Neural-network predictions for known or invented materials (not calculations).

formula & space group & method & energy of formation [eV/atom] \\
\hline
BaIrAl2 & R-3m & ML-DFT-r2SCAN & -0.64 \\
Sc2Be2InGa3SnO6 & C2 & ML-DFT-r2SCAN & -2.16 \\